Surrogate-model predictions

Crystal & Symmetry & System & Functional & Result \\
\hline
GaAs & - & F(As) diffusing via V(As) in the -1 charge state, zinc-blende & ML-predicted HSE06 & migration energy 2.58 eV \\
NiSi2 & Fm-3m & Hf on Ni moving with a neighbouring V_Ni, fluorite-type & ML-predicted r2SCAN & rate-limiting migration barrier 3.03 eV \\
bixbyite Y2O3 & - & +3 state of interstitially diffusing B & surrogate r2SCAN & migration barrier 2 eV \\
zinc-blende GaP & - & F atom at an interstitial site, q = +1 & ML-predicted HSE06 & migration energy 1.96 eV \\
rhombohedral YOF & - & N in interstitial configuration, q = -1 & surrogate HSE06 & migration barrier 1.53 eV \\
CdTe & - & Sb interstitial, q = -1, zinc-blende & ML-estimated r2SCAN & migration barrier 0.71 eV \\
ZnTe & F-43m & Al migration by the interstitial mechanism, zinc-blende, charge +3 & ML-predicted r2SCAN & kinetic barrier to long-range diffusion 1.11 eV \\
monoclinic ZrO2 & - & I_O–V_O pair in charge state +3 & ML-predicted r2SCAN & kinetic barrier to long-range diffusion 2.47 eV \\
La2O3 & P-3m1 & C on O moving with a neighbouring V_O in the -2 charge state, hexagonal & ML-HSE06 & kinetic barrier to long-range diffusion 2.22 eV \\
Y3Al5O12 & Ia-3d & S interstitial in charge state -2, garnet & surrogate HSE06 & hopping barrier for long-range diffusion 0.92 eV \\
polar orthorhombic HfO2 & - & In_i(+1) & ML-estimated HSE06 & kinetic barrier to long-range diffusion 1.65 eV \\
orthorhombic Si2N2O & - & substitutional C on the N sublattice diffusing with a N vacancy in charge state +2 & estimated r2SCAN & rate-limiting migration barrier 3.82 eV \\
rhombohedral LiTaO3 & - & diffusing Na interstitials with charge +1 & ML-predicted r2SCAN & long-range migration barrier 1.32 eV \\
fluorite CaF2 & - & Ta_Ca bound to a nearest-neighbour Ca vacancy in the -2 charge state & surrogate r2SCAN & activation energy for migration 2.41 eV \\
ZnSe & F-43m & interstitial Ta diffusion, zinc-blende, charge +2 & ML-predicted HSE06 & diffusion barrier 1.36 eV \\
zinc-blende ZnS & - & diffusing Ga interstitials, q = +3 & estimated r2SCAN & migration barrier 1.36 eV \\
BN & F-43m & +3 state of Ru interstitial, zinc-blende & ML-predicted r2SCAN & migration barrier 2.66 eV \\
ZnO & P63mc & Lu migration by the vacancy mechanism, wurtzite, on Zn's site, paired with a vacancy of Zn, charge -1 & ML-predicted r2SCAN & diffusion barrier 1.33 eV \\
Rh & Fm-3m & rhenium migration by the vacancy mechanism, fcc, on Rh's site, paired with a vacancy of Rh & ML-estimated r2SCAN & activation energy for migration 1.94 eV \\
BeO & P63mc & interstitial I atoms carrying total charge -1, wurtzite & ML-r2SCAN & long-range migration barrier 2.09 eV \\
4H-SiC & - & interstitial Ru in the +3 charge state & surrogate r2SCAN & migration enthalpy 2.79 eV \\
Al2O3 & C2/m & interstitial Y atom, q = +1, θ-phase & surrogate HSE06 & migration energy 1.2 eV \\
Cu2O & Pn-3m & Zn(i) in the +2 charge state, cuprite & ML-r2SCAN & migration energy 0.22 eV \\
BAs & F-43m & Cd_B + V_B complex, q = +2, zinc-blende & ML-predicted HSE06 & migration barrier 3.58 eV \\
germanium & - & Fe atom at an interstitial site [+2] & surrogate r2SCAN & migration enthalpy 0.4 eV \\
β-Ga2O3 & - & Au atom at an interstitial site, q = -1 & estimated r2SCAN & activation energy for migration 0.74 eV \\
In2O3 & Ia-3 & H migration by the interstitial mechanism, bixbyite, charge -1 & estimated HSE06 & diffusion barrier 1.42 eV \\
Sc2O3 & Ia-3 & F interstitial in charge state -1, bixbyite & ML-r2SCAN & migration enthalpy 1.52 eV \\
ZrSiO4 & I41/amd & As migration by the interstitial mechanism, zircon-type, charge +1 & ML-estimated HSE06 & migration enthalpy 0.62 eV \\
CoSi2 & Fm-3m & Pt_Si-V_Si pair, fluorite-type & estimated r2SCAN & energy barrier for diffusion (excluding formation) 2.05 eV \\
C & - & 0 state of B_i, diamond-cubic & ML-predicted HSE06 & migration barrier 1.45 eV \\
GeO2 & - & Ge-site Cd with an adjacent Ge vacancy [-6], rutile & ML-predicted HSE06 & kinetic barrier to long-range diffusion 2.41 eV \\